Estimates, from a fitted model

For each compound: ML-estimated index n; ML-estimated melting point [kelvin]
NaFePb₂O₆, 2.49 1298
Ba₁₇Zn₈Bi₁₆Pt₄O₅₇, 2.23 1393
Rb2Zn4Ni2As4O17, 1.70 1422
BaH₄NF₃, 1.48 667
RbInBr₄, 1.70 642
BaFeAs₂O₇, 1.78 1338
Hf0.8Dy0.2S1.94, 2.81 1783
Al₂SeO₅, 1.75 1338
Sc₀.₆Tl₀.₄I₃, 2.44 745
Yb₂P₃C₃O₁₅, 1.59 1254
barium aluminum niobate (Ba₂AlNbO₆), 2.12 2244
BaF₂(H₂O)₂, 1.51 644
Ag₃NbS₄, 2.29 1146
Ca3Al2H12O11.94Se0.06, 1.62 902
CrBi₂Cl₂O₁₁, 1.96 694
O₇Tm₂Zr₂, 2.03 2527
Ge₂IrO₆, 2.19 1431
tetragonal N₂H₁₂NiBr₄O₂ (space group P4₂/mnm, No. 136), 1.73 531
TlBi₀.₃Sc₀.₇Te₂, 4.28 1214
Sr₂.₈₈Ca₀.₁₂GeO₅, 1.81 2036
Li₀.₉Sc₀.₉₅Zr₀.₀₅O₂, 1.94 2200
cubic Ca₂.₉₄Sr₀.₀₆Cr₂Si₃O₁₂ (space group Ia3̄d, No. 230), 1.85 2173
K2Mg2P3O12 (space group P213), 1.53 1314
CsZnF3 (space group Pm-3m), 1.55 1045